{"compound": "rhombohedral AgPbI3", "space_group": "R3m", "system": "(11-20) surface plane", "method": "ML-DFT (r2SCAN)", "ionization potential [eV]": 6.0}
{"compound": "monoclinic Be3SnPN5", "space_group": "C2", "system": "(110) surface plane", "method": "ML-DFT (r2SCAN)", "ionization potential [eV]": 5.7}
{"compound": "tetragonal BaCdSbH", "space_group": "P4/nmm", "system": "(001) surface plane", "method": "ML-r2SCAN+rVV10", "ionization potential [eV]": 3.6}
{"compound": "rhombohedral HgGaSbTe", "space_group": "R3m", "system": "(11-20) surface plane", "method": "ML-DFT (r2SCAN)", "ionization potential [eV]": 5.0}
{"compound": "cubic Cs2FrTlF6", "space_group": "Fm-3m", "system": "(110) surface plane", "method": "ML-r2SCAN+rVV10", "ionization potential [eV]": 7.1}
{"compound": "Sr3SnH2", "space_group": "Cmcm", "system": "(041) surface", "method": "ML-DFT (r2SCAN)", "ionization potential [eV]": 2.8}
{"compound": "orthorhombic PdSe2 (palladium diselenide)", "space_group": "Pbca", "system": "(100) surface plane", "method": "ML-r2SCAN+rVV10", "ionization potential [eV]": 5.1}
{"compound": "ScTa(PO4)2(TeO4)", "space_group": "Pc", "system": "(010) surface", "method": "ML-DFT (r2SCAN)", "ionization potential [eV]": 8.0}
{"compound": "tetragonal Ca3As4", "space_group": "P4_2nm", "system": "(110) surface plane", "method": "ML-r2SCAN+rVV10", "ionization potential [eV]": 3.9}
{"compound": "monoclinic Li2Ag2SeS", "space_group": "P2/c", "system": "(010) surface plane", "method": "ML-r2SCAN+rVV10", "ionization potential [eV]": 5.3}
{"compound": "orthorhombic BaTmCuS3", "space_group": "Cmcm", "system": "(130) surface plane", "method": "ML-DFT (r2SCAN)", "remark": "4f levels left out", "ionization potential [eV]": 4.0}
{"compound": "monoclinic Li2BiCaO6", "space_group": "Pc", "system": "(010) surface plane", "method": "ML-DFT (r2SCAN)", "ionization potential [eV]": 6.1}
{"compound": "monoclinic CdMg2Te3", "space_group": "Cc", "system": "(010) surface plane", "method": "ML-r2SCAN+rVV10", "ionization potential [eV]": 6.0}
{"compound": "orthorhombic RbLaCdTe3", "space_group": "Cmcm", "system": "(010) surface plane", "method": "ML-r2SCAN+rVV10", "ionization potential [eV]": 3.7}
{"compound": "NaAl3(N3)N3", "space_group": "Pmn21", "system": "(010) surface", "method": "ML-DFT (r2SCAN)", "ionization potential [eV]": 3.8}
{"compound": "cubic Cu6ZrWS8", "space_group": "F-43m", "system": "(100) surface plane", "method": "ML-DFT (r2SCAN)", "ionization potential [eV]": 4.7}
{"compound": "K3Na2SnAs3", "space_group": "Cmce", "system": "(131) surface", "method": "ML-r2SCAN+rVV10", "ionization potential [eV]": 2.7}
{"compound": "triclinic KNaAgSb", "space_group": "P1", "system": "(010) surface plane", "method": "ML-r2SCAN+rVV10", "ionization potential [eV]": 2.8}
{"compound": "tetragonal RbCaCoN2", "space_group": "P4/nmm", "system": "(001) surface plane", "method": "ML-DFT (r2SCAN)", "ionization potential [eV]": 1.3}
{"compound": "monoclinic RbYI4", "space_group": "C2/c", "system": "(110) surface plane", "method": "ML-r2SCAN+rVV10", "ionization potential [eV]": 6.0}
{"compound": "PbTm2Se4", "space_group": "Pnma", "system": "(100) surface", "method": "ML-r2SCAN+rVV10", "remark": "4f levels left out", "ionization potential [eV]": 5.2}
{"compound": "monoclinic Al3TlSb4Te12", "space_group": "C2", "system": "(001) surface plane", "method": "ML-r2SCAN+rVV10", "ionization potential [eV]": 5.1}
{"compound": "tetragonal ZnBe3Se4", "space_group": "I-42m", "system": "(102) surface plane", "method": "ML-r2SCAN+rVV10", "ionization potential [eV]": 6.2}
{"compound": "orthorhombic BiInTe3", "space_group": "Pna2_1", "system": "(310) surface plane", "method": "ML-r2SCAN+rVV10", "ionization potential [eV]": 5.2}
{"compound": "Cu7MnFe10O24", "space_group": "C2/m", "system": "(010) surface", "method": "ML-DFT (r2SCAN)", "ionization potential [eV]": 5.5}
{"compound": "monoclinic GaInO3", "space_group": "P2_1/c", "system": "(010) surface plane", "method": "ML-DFT (r2SCAN)", "ionization potential [eV]": 6.8}
{"compound": "In2SnS5", "space_group": "Pnma", "system": "(001) surface", "method": "ML-DFT (r2SCAN)", "ionization potential [eV]": 6.7}
{"compound": "tetragonal Pt3SiO8", "space_group": "P-42_1m", "system": "(100) surface plane", "method": "ML-DFT (r2SCAN)", "ionization potential [eV]": 7.0}
{"compound": "rhombohedral KZn2AlO4", "space_group": "R-3m", "system": "(0001) surface plane", "method": "ML-DFT (r2SCAN)", "ionization potential [eV]": 1.6}
{"compound": "triclinic InGa2Sb3SeS4", "space_group": "P-1", "system": "(100) surface plane", "method": "ML-r2SCAN+rVV10", "ionization potential [eV]": 5.2}
{"compound": "monoclinic MgZnSi2N4", "space_group": "Pc", "system": "(010) surface plane", "method": "ML-DFT (r2SCAN)", "ionization potential [eV]": 5.2}
{"compound": "orthorhombic CsRbGdLuO4", "space_group": "Pmma", "system": "(001) surface plane", "method": "ML-r2SCAN+rVV10", "ionization potential [eV]": 1.6}